The following values are all machine-learning estimates of the named functional's results, rather than calculations or measurements. Some random noise has been added.

Checked the ML-predicted r2SCAN relaxed adhesion energy (work per area to split the interface, minimized over which surface keeps the impurity) for a film of Pt(001) on monoclinic tungsten trioxide-structured WO₃(010) with 9.0e14 atoms/cm² of carbon at the interface (remark: not checked against measurements) and got 0.4 J/m2.
For a system consisting of the CuAu(101)-on-lithiophosphate-structured Li₃PO₄(110) interface carrying an amount of sulfur equivalent to 0.83 ML (remark: this method failed a lab check: a work of adhesion's change between two substrates), the ML-predicted r²SCAN+rVV10 relaxed interfacial work of separation is 0.3 J/m2.
[ML-predicted r²SCAN+rVV10] The interfacial work of separation for the interface between Cu(001) and rock salt-structured ZrC(110) containing 7.0e14 atoms/cm² of boron (remark: this method has passed no lab check, and failed one on pairs that react) is 2.31 J/m2.
For Sb(0001) on orthorhombic perovskite-structured LaGaO₃(120) with 0.80 ML of fluorine where the two meet (remark: this method failed a lab check: a work of adhesion's change between two substrates), ML-predicted r²SCAN+rVV10 gives the relaxed work of adhesion as 1.0 J/m2.
The relaxed work of adhesion for the interface between V(110) and Zr-terminated 211 MAX-structured Zr₂SnC(0001) containing titanium at a dose of 1.1e15 cm^-2 (remark: this method has passed no lab check, and failed one on pairs that react), according to ML-predicted r²SCAN+rVV10, is 3.54 J/m2.
Based on ML-predicted r²SCAN+rVV10, the relaxed work of separation (cost per unit area of detaching the film, with the impurity on the more favourable face) for the Ag(111)/Si-terminated A15-structured V₃Si(111) stack with 13.2 atoms/nm² of oxygen between the layers (remark: this method has passed no lab check, and failed one on pairs that react) is estimated at about 0.7 J/m2.
The ML-predicted r2SCAN result for the relaxed work of adhesion of an overlayer of Cu(111) on lithium metasilicate-structured Li₂SiO₃(100) with a sheet density of 1.1e15 fluorine atoms per cm² at the buried interface (remark: not checked against measurements) is about 0.60 J/m2.
The entry for a layer of Ag(001) on a substrate of rutile-structured SnO₂(101) with 10.4 atoms of sulfur per square nanometre sandwiched between them (remark: this method failed a lab check: a work of adhesion's change between two substrates) records the ML-predicted r²SCAN+rVV10 impurity-modified work of separation as 0.5 J/m2.
Entry for the interface between Ni(001) and rock salt-structured LiF(110) containing oxygen at a coverage of 1/3 ML (remark: this method failed a lab check: a work of adhesion's change between two substrates): ML-predicted r²SCAN+rVV10 relaxed work of separation = 0.70 J/m2.
Evaluating the relaxed adhesion energy (work per area to split the interface, minimized over which surface keeps the impurity) for Au(111) on TiSi₂(001) (C49 type) with a sheet density of 6.7e14 phosphorus atoms per cm² between them (remark: this method has passed no lab check, and failed one on pairs that react) with ML-predicted r²SCAN+rVV10 gives about 1.17 J/m2.
Density functional theory with ML-predicted r2SCAN puts the work of separation for the In(101)/Sr-terminated cubic perovskite-structured SrMoO₃(001) junction incorporating 1.1e15 oxygen atoms per square centimetre (remark: not checked against measurements) at 1.43 J/m2.
Our ML-predicted r²SCAN+rVV10 estimate of the relaxed film-substrate work of separation for an interface holding 7.3 carbon atoms per square nanometre between Pb(001) and Sn-terminated 211 MAX-structured Zr₂SnC(0001) (remark: this method has passed no lab check, and failed one on pairs that react) is about 1.14 J/m2.
In the case of α-MoB-structured MoB(112) covered first with silicon at a dose of 5.2e14 cm^-2 and then with Pd(111) (remark: not checked against measurements), the relaxed separation work (lower of the values for leaving the impurity on the film or on the substrate) from ML-predicted r2SCAN is 2.48 J/m2.
Method: ML-predicted r2SCAN; property: relaxed separation work; structure: Nb(110)/wurtzite-structured GaN(101̄0) with 12.2 oxygen atoms per square nanometre between film and substrate (remark: not checked against measurements); value: about 1.23 J/m2.
For a system consisting of Cu(001) on C-terminated tungsten carbide-structured WC(0001) with an amount of oxygen equivalent to 1/2 ML where the two meet (remark: this method has passed no lab check, and failed one on pairs that react), the ML-predicted r²SCAN+rVV10 relaxed interfacial work of separation is 2.3 J/m2.
Density functional theory with ML-predicted r2SCAN puts the impurity-modified work of separation for the Cu(001)/ZrO2-terminated cubic perovskite-structured BaZrO₃(001) junction incorporating titanium at a dose of 8.0e14 cm^-2 (remark: not checked against measurements) at 2.2 J/m2.
With the ML-predicted r²SCAN+rVV10 functional, the work of separation (relaxed separated slabs minus the joined interface, per unit area, with the impurity on its preferred side) for Rh(001)/monazite-structured LaPO₄(010) with an amount of carbon equivalent to 1/4 ML between film and substrate (remark: this method failed a lab check: a work of adhesion's change between two substrates) works out to about 0.82 J/m2.
